Estimates, from a fitted model

# ML-estimated enthalpy of formation ΔH_f [eV/at.]; ML-estimated thermal conductivity κ [W/(m K)]; ML-estimated highest phonon frequency [cm⁻¹]
YbBF4 (No. 62): -3.47 1.72 990
Mn2NF: -1.37 7.2 500
CaSeS4: -0.80 1.60 460
NdGe2OF5: -2.92 0.96 700
Ta3Os: -0.33 29.0 240
SbPO: -0.86 5.1 710
Ag3Se2: -0.11 0.384 200
Pt3SeF16: -1.45 1.43 730